# Properties predicted by machine learning (not simulated directly)

CuSeO$_{4}$ (space group Pnma, No. 62) / ML-r²SCAN / estimated derivative of the smallest direct gap with respect to ln V: 1.36 eV
Ca$_{6}$MgCdB$_{4}$O$_{14}$ (space group P2$_{1}$2$_{1}$2, No. 18) / ML-r²SCAN / estimated derivative of the smallest direct gap with respect to ln V: -5.14 eV
Fd-3m PrMg$_{2}$(111)/P6$_{3}$/mmc Sc$_{2}$O$_{2}$S(0001) / ML-r2SCAN+rVV10 / shortest interatomic distance across the interface: 2.10 Å
Mg$_{2}$Pa$_{2}$Ga$_{16}$IrPt (space group P4/mmm, No. 123) / ML-r²SCAN / ε$_{2}$^inter(0.75 eV): 77
Ba$_{2}$AgZn$_{4}$Bi$_{3}$ (space group P-4m2, No. 115) / ML-r²SCAN (remark: probably metallic, and in good metals electrons carry most of the heat) / minimum lattice thermal conductivity: 0.384 W m⁻¹ K⁻¹
Rb2PtI6 (space group Fm-3m) / ML-r2SCAN+rVV10 / cohesion energy calculated with SO coupling: 2.49 eV/atom
K$_{2}$TiMoN$_{4}$ (space group I-4, No. 82) / ML-HSE06 / estimated E$_{g}$^dir: 2.51 eV
Cr$_{6}$O$_{5}$F$_{7}$ (space group P4$_{2}$/mnm, No. 136) / ML-r2SCAN+U shifted to the HSE06 gap / photon energy hν at the 10 per micron onset of direct absorption: 3.58 eV
KSr$_{2}$F$_{7}$ (space group Cmmm, No. 65) / ML-r²SCAN / bandgap pressure coefficient α$_{P}$: -4 meV/GPa
K$_{3}$Mg$_{12}$Nb$_{3}$Ir$_{5}$Ru$_{9}$ (space group P4/mmm, No. 123) / ML-r²SCAN / root mean square (RMS) electron velocity on the Fermi surface: 3.99 ×10⁵ m/s
Sr$_{2}$InO$_{3}$Br (space group P4/nmm, No. 129), at 300 K / ML-r²SCAN / κ$_{L}$ along c: 0.69 W m⁻¹ K⁻¹
ScZn$_{2}$Ni$_{2}$Ru$_{5}$ (space group P3, No. 143) / ML-r²SCAN / ρ × λ (best axis): 11.0 ×10⁻¹⁶ Ω m²
Sr$_{4}$NiGa$_{3}$ (space group Pmm2, No. 25) / ML-r²SCAN / 633 nm reflectance: 50.3 %
Sr$_{2}$HfS$_{4}$ (space group Cmmm, No. 65), at 300 K / ML-r²SCAN / median mean free path of heat carriers: 32.6 nm
junction between Hg$_{0.4375}$Zn$_{0.5625}$S$_{0.875}$Te$_{0.125}$ and GaAs$_{0.75}$Sb$_{0.25}$ on GaAs(001) / ML-HSE06 + spin-orbit coupling / estimated energy gap of the second layer: 0.95 eV
C2/m CuAl(001)/Pnma PbRuO$_{3}$(010) / ML-r2SCAN+rVV10 / work function of the film minus that of the substrate: -0.51 eV
BaMg$_{3}$O$_{4}$ (space group Pmn2$_{1}$, No. 31), at 300 K / ML-r²SCAN / median phonon lifetime (heat-carrying modes): 11.0 ps
Rb$_{2}$BaF$_{4}$ (space group I4/mmm, No. 139) / ML-r²SCAN / estimated E$_{gap}$ with SO coupling: 5.96 eV
EuLaAl (space group R-3m) / ML-r²SCAN / total DOS at the Fermi energy: 0.72 per eV per atom
Mg$_{3}$Rh$_{2}$Pt (space group Cmmm, No. 65) / ML-r²SCAN / electrical resistivity times electron MFP: 10.7 ×10⁻¹⁶ Ω m²
Ca2Rh4PtB4 (space group Fmmm) / ML-r²SCAN / plasmonic quality factor −ε$_{1}$/ε$_{2}$ at 633 nm: 0.15
Cu$_{2}$Sb$_{3}$Cl$_{5}$O$_{16}$ (space group P-1, No. 2) / ML-HSE06 / refractive index anisotropy (Δn): 0.181
amorphous Fe74B12Al9Cr5 / ML-r²SCAN (remark: a learned potential made the glass) / average coordination number: 12.4
Y$_{3}$Hf$_{9}$Mn$_{4}$Ru$_{8}$ (space group P4/mmm, No. 123) / ML-r²SCAN / saturation magnetization: 0.014 T